Machine-learning estimates, not calculations

When orthorhombic Ag2BaSnSe4(010) with a cubic CoAl(110) overlayer is calculated with ML-estimated r2SCAN+rVV10 (remark: this method failed a lab check: work of separation), the ideal work of separation (W_sep) is 1.7 J/m^2.

When cubic PbSe(111) with a hexagonal WS2(0001) overlayer is calculated with ML-estimated r2SCAN+rVV10, the ideal work of separation (W_sep) is 0.28 J/m^2.

When cubic Cu3TaS4(110) with a tetragonal MoO2(101) overlayer is calculated with ML-estimated r2SCAN+rVV10 (remark: this method failed a lab check: work of separation), the ideal work of separation (W_sep) is 0.9 J/m^2.

When β-SiB3(110) with a tetragonal Co2B(101) overlayer is calculated with ML-estimated r2SCAN+rVV10 (remark: this method failed a lab check: work of separation), the ideal work of separation (W_sep) is 3.57 J/m^2.